About these data: all values are estimated by a machine-learned model of the named method and are neither calculated nor measured. Some random noise has been added.

Within surrogate r2SCAN, the work of separation after relaxation for Ir(111) on Fe2P-type Pd2Si(0001) with a sheet density of 8.3e14 O atoms per cm² between them (remark: not checked against measurements) comes to 1.3 J/m2.
Evaluating the binding energy (energy released when two neutral defects form a neutral pair) for bulk 2H-WSe2 with an extra Cl atom between lattice sites sitting right next to the Pd-on-W substitution with surrogate HSE06 gives about 1.22 eV.
Evaluating the binding energy (neutral pair relative to its separate neutral parts, positive if bound) for substitutional Al on the Ge site and an empty Si lattice site on neighbouring sites in SiGe (F-43m) with surrogate HSE06 gives about 1.5 eV.
Our surrogate HSE06 estimate of the defect binding energy (pair and separate parts all uncharged, positive means bound) for F at an interstitial site and the Al-on-In substitution on neighbouring sites in zinc-blende InP is 0.7 eV.
For one Co atom in place of a host Ge atom paired with Cr substituting for Ge at nearest-neighbour distance in SiGe (F-43m), the surrogate HSE06 binding energy (drop in energy from two distant neutral defects to one neutral pair) is 0.3 eV.
Based on surrogate r2SCAN+rVV10, the separation energy per unit area (after relaxation, impurity kept on the side that minimizes the energy) for Al(001) on B-ended AlB2(0001) (aluminium diboride structure) with O at a coverage of 0.27 ML where the two meet (remark: this method has passed no lab check, and failed one on pairs that react) is estimated at about 2.62 J/m2.
Method: surrogate HSE06; property: defect-pair binding energy; structure: substitutional Al on the Ga site and a single C atom replacing O in adjacent positions in the β-Ga2O3 lattice (remark: all defects neutral); value: -0.9 eV.
